{"formula": "a-ZrO2–Ba3Tl interface", "xc": "ML-r2SCAN", "remark": "a learned potential made the glass", "unrelaxed work of adhesion [J/m^2]": 2.74}
{"formula": "crystalline Zr3Rh on amorphous Al2O3", "xc": "ML-r2SCAN", "remark": "a learned potential made the glass", "unrelaxed work of adhesion [J/m^2]": 3.80}
{"formula": "a-Al2O3–largely disordered AlHf interface, with 2 interfacial O atoms per nm²", "xc": "ML-r2SCAN", "remark": "a learned potential made the glass", "unrelaxed work of adhesion [J/m^2]": 2.80}
{"formula": "a-Al2O3–Ti3Si interface", "xc": "ML-r2SCAN", "remark": "a learned potential made the glass", "unrelaxed work of adhesion [J/m^2]": 2.84}
{"formula": "a-Al2O3–Ru3Os interface", "xc": "ML-r2SCAN", "remark": "a learned potential made the glass", "unrelaxed work of adhesion [J/m^2]": 1.62}
{"formula": "a-HfO2–crystalline Hf3MoN4 interface, with 4.5 interfacial O atoms per nm²", "xc": "ML-r2SCAN", "remark": "a learned potential made the glass", "unrelaxed work of adhesion [J/m^2]": 5.38}
{"formula": "a-ZrO2–crystalline Nb3Mo interface, with 7 interfacial O atoms per nm²", "xc": "ML-r2SCAN", "remark": "a learned potential made the glass", "unrelaxed work of adhesion [J/m^2]": 3.01}
{"formula": "a-HfO2–crystalline Nb3VN4 interface", "xc": "ML-r2SCAN", "remark": "a learned potential made the glass", "unrelaxed work of adhesion [J/m^2]": 2.02}
{"formula": "a-HfSiO4–Au3Ru interface", "xc": "ML-r2SCAN", "remark": "a learned potential made the glass", "unrelaxed work of adhesion [J/m^2]": 0.30}
{"formula": "a-Al2O3–crystalline PtTiC2 interface, with 4.5 interfacial O atoms per nm²", "xc": "ML-r2SCAN", "remark": "a learned potential made the glass", "unrelaxed work of adhesion [J/m^2]": 2.48}
{"formula": "a-Al2O3–crystalline Ti3MoN4 interface, with 7 interfacial O atoms per nm²", "xc": "ML-r2SCAN", "remark": "a learned potential made the glass", "unrelaxed work of adhesion [J/m^2]": 3.71}
{"formula": "a-HfO2–crystalline AlRe interface", "xc": "ML-r2SCAN", "remark": "a learned potential made the glass", "unrelaxed work of adhesion [J/m^2]": 2.80}
{"formula": "a-HfSiO4–crystalline Zn interface", "xc": "ML-r2SCAN", "remark": "a learned potential made the glass", "unrelaxed work of adhesion [J/m^2]": 0.33}
{"formula": "a-Al2O3–crystalline W3HfN4 interface, with 7 interfacial O atoms per nm²", "xc": "ML-r2SCAN", "remark": "a learned potential made the glass", "unrelaxed work of adhesion [J/m^2]": 3.40}
{"formula": "a-SiO2–Mo3V interface", "xc": "ML-r2SCAN", "remark": "a learned potential made the glass", "unrelaxed work of adhesion [J/m^2]": 1.89}
{"formula": "a-HfSiO4–AgAu interface", "xc": "ML-r2SCAN", "remark": "a learned potential made the glass", "unrelaxed work of adhesion [J/m^2]": 0.35}
{"formula": "a-Al2O3–crystalline Hf3NbN4 interface, with 7 interfacial O atoms per nm²", "xc": "ML-r2SCAN", "remark": "a learned potential made the glass", "unrelaxed work of adhesion [J/m^2]": 4.44}
{"formula": "a-ZrO2–crystalline CuPt interface, with 7 interfacial O atoms per nm²", "xc": "ML-r2SCAN", "remark": "a learned potential made the glass", "unrelaxed work of adhesion [J/m^2]": 2.12}
{"formula": "a-HfO2–crystalline PdHf interface", "xc": "ML-r2SCAN", "remark": "a learned potential made the glass", "unrelaxed work of adhesion [J/m^2]": 3.74}
{"formula": "a-ZrO2–Re3Co interface", "xc": "ML-r2SCAN", "remark": "a learned potential made the glass", "unrelaxed work of adhesion [J/m^2]": 2.72}
{"formula": "a-Al2O3–NiCr interface", "xc": "ML-r2SCAN", "remark": "a learned potential made the glass", "unrelaxed work of adhesion [J/m^2]": 1.77}
{"formula": "a-SiO2–largely disordered Ca interface", "xc": "ML-r2SCAN", "remark": "a learned potential made the glass", "unrelaxed work of adhesion [J/m^2]": 3.53}
{"formula": "Ba3Ir on amorphous SiO2", "xc": "ML-r2SCAN", "remark": "a learned potential made the glass", "unrelaxed work of adhesion [J/m^2]": 2.34}
{"formula": "a-Al2O3–crystalline Os3Tc interface", "xc": "ML-r2SCAN", "remark": "a learned potential made the glass", "unrelaxed work of adhesion [J/m^2]": 1.53}
{"formula": "a-ZrO2–crystalline Ta3ZrC4 interface", "xc": "ML-r2SCAN", "remark": "a learned potential made the glass", "unrelaxed work of adhesion [J/m^2]": 2.07}
{"formula": "Ti3Fe on amorphous SiO2", "xc": "ML-r2SCAN", "remark": "a learned potential made the glass", "unrelaxed work of adhesion [J/m^2]": 3.04}
{"formula": "a-HfO2–La3Au interface", "xc": "ML-r2SCAN", "remark": "a learned potential made the glass", "unrelaxed work of adhesion [J/m^2]": 3.12}
{"formula": "a-HfO2–crystalline Hf3Ta interface", "xc": "ML-r2SCAN", "remark": "a learned potential made the glass", "unrelaxed work of adhesion [J/m^2]": 4.02}
{"formula": "a-SiO2–ZrHf interface", "xc": "ML-r2SCAN", "remark": "a learned potential made the glass", "unrelaxed work of adhesion [J/m^2]": 3.23}
{"formula": "a-HfO2–Sr3W interface", "xc": "ML-r2SCAN", "remark": "a learned potential made the glass", "unrelaxed work of adhesion [J/m^2]": 2.65}
{"formula": "crystalline ZnMoC2 on amorphous ZrO2", "xc": "ML-r2SCAN", "remark": "a learned potential made the glass", "unrelaxed work of adhesion [J/m^2]": 2.07}
{"formula": "a-HfSiO4–Pt3Pb interface, with 4.5 interfacial O atoms per nm²", "xc": "ML-r2SCAN", "remark": "a learned potential made the glass", "unrelaxed work of adhesion [J/m^2]": 1.34}